According to ML-DFT (r2SCAN), Y2Pt5Sb (Pbam) has an E_form of -1.0 eV/atom.

At the ML-r2SCAN+rVV10 level, the Cu3Sn(100) [Pmmn]/Nb3B2(100) [P4/mbm] interface (remark: this method failed a lab check) shows an ideal work of separation (W_sep) of 3.4 J/m².

According to ML-hybrid DFT (HSE06), the (10-2) K2Mn(SO4)2·6H2O surface (P21/c) (from the bulk band edges) has an E_vac − E_VBM of 6.1 eV.

At the ML-HSE06+D3 level, Dy9S8F11 (P63/mmc) shows an E_form of -3.5 eV/atom.

According to ML-HSE06 on a learned potential's paths, scandium vacancy migration in Sc2O3 (Ia-3) (ion charge: 3, path: the easiest) has a migration barrier E_m of 2.3 eV.

According to ML-DFT (r2SCAN), PtGaSn (F-43m) has a predicted energy band gap of 0.0 eV.

At the ML-r2SCAN+rVV10 with HSE06 band edges level, scheelite-structured SrMoO4(001) with an Ag(001) overlayer shows a Schottky barrier Φ_n of 0.8 eV.

At the ML-r2SCAN+rVV10 level, Cd(0001) on Si-ended V3Si(111) (A15 structure) (remark: this method failed a lab check) shows a separation work of 2.1 J/m².